Machine-learning estimates, not calculations

rock-salt ZrN, substitutional Re on the N sublattice diffusing with a N vacancy by ML-r2SCAN -> diffusion barrier 3.91 eV
α-Al2O3, B on Al's site next to C on Al's site by ML-HSE06 -> binding energy (attraction positive) for B_Al(+1) + C_Al(+1) → B_Al–C_Al(+2) 1.04 eV
InGaZnO4 [P2/m], Ta-on-Zn substitution adjacent to Cd on the Ga sublattice, an ordered alloy by estimated HSE06 (remark: shallow levels aren't counted) -> energy of the +2/+1 transition below the conduction band bottom 0.28 eV
zinc-blende GaP, 1NN complex of the Li_i defect with the N_i defect by surrogate HSE06 -> fixed-charge binding energy for Li_i(+1) + N_i(0) → Li_i–N_i(+1) 0.4 eV
rock-salt TiC, Pt on C moving with a neighbouring V_C by surrogate r2SCAN -> migration barrier 4.35 eV
beta-Si3N4 [P63/m], Sn on the Si sublattice adjacent to Ta substituting for Si by ML-HSE06 (remark: shallow levels aren't counted) -> E(-2/-3) − E_VBM 5.45 eV
ZrO2, Co in interstitial configuration in charge state +2, tetragonal by estimated HSE06 -> hopping barrier for long-range diffusion 1.83 eV
wurtzite GaN, Mg_Ga substitutional defect and the V_N defect on neighbouring sites by ML-predicted HSE06 (remark: shallow levels aren't counted) -> ε(+2/0) − E_V 0.77 eV
Sc2O3 [Ia-3], Be_Sc bound to a nearest-neighbour Sc vacancy with charge -4, bixbyite by ML-predicted r2SCAN -> hopping barrier for long-range diffusion 1.97 eV
diamond cubic Si [Fd-3m], first-neighbour pair formed by interstitial Cu and one Cu atom in an interstitial position by ML-HSE06 (remark: shallow levels aren't counted) -> transition level above valence band (+1/0) 0.67 eV
germanium, Be_Ge substitutional defect and Pd on the Ge sublattice side by side by surrogate HSE06 (remark: shallow levels aren't counted) -> 0/-1 thermodynamic level (from VBM) 0.1 eV
molybdenite (MoS2) [P63/mmc], Sb occupying one Mo site paired with Ga at a site normally held by Mo at nearest-neighbour distance by estimated HSE06 -> binding energy (positive if they attract) (Ga_Mo(0) + Sb_Mo(-1) + h⁺ → Ga_Mo–Sb_Mo(0)) 0.28 eV
ZnTe [F-43m], interstitial titanium diffusion, zinc-blende, charge +3 by ML-predicted HSE06 -> migration barrier 1.21 eV
zinc-blende InP [F-43m], F on P's site next to interstitial K by estimated HSE06 -> association energy for F_P(0) + K_i(+1) → F_P–K_i(+1) 0.52 eV
monoclinic HfO2, first-neighbour pair formed by a vacant Hf site and one I atom in place of a host O atom by surrogate HSE06 -> defect-pair binding energy for I_O(+1) + v_Hf(-2) → I_O–v_Hf(-1) 5.21 eV
rutile SnO2 [P42/mnm], complex of a Nb_Sn substitution and a N atom at an interstitial site by ML-HSE06 -> pair binding energy (Nb_Sn(+1) + N_i(+2) → Nb_Sn–N_i(+3)) -0.49 eV
4H-SiC, interstitial Mn atom carrying total charge +1 by estimated r2SCAN -> migration barrier 3.32 eV
litharge-type SnO, Mo replacing a Sn atom paired with a Mn interstitial by ML-estimated HSE06 -> binding energy of the neutral pair 0.62 eV
α-quartz SiO2, nearest-neighbour configuration of Be substituting for Si and an interstitial K atom by estimated HSE06 (remark: shallow levels aren't counted) -> thermodynamic charge transition level (0/-1) from the valence band 2.08 eV
wurtzite AlN [P63mc], 1NN complex of a single Fe atom replacing Al with substitutional Te on the N site by ML-predicted HSE06 (remark: shallow levels aren't counted) -> E(0/-1) − E_VBM 5.41 eV
HfZrO4 [Pc], Sc substituting for Hf next to Te at an O site, an ordered alloy by ML-predicted HSE06 (remark: shallow levels aren't counted) -> position of the +1/-1 level above the VBM 2.29 eV
diamond, Al on C's site next to interstitial K by ML-predicted HSE06 -> charge-conserving binding energy for Al_C(-1) + K_i(+1) → Al_C–K_i(0) 1.25 eV
wurtzite BeO [P63mc], Y on Be's site next to interstitial H by ML-HSE06 -> binding energy of the neutral pair 5.4 eV
h-BN [P63/mmc], S on N's site next to Y on B's site by ML-predicted HSE06 (remark: shallow levels aren't counted) -> E_C − ε(+2/+1) 5.29 eV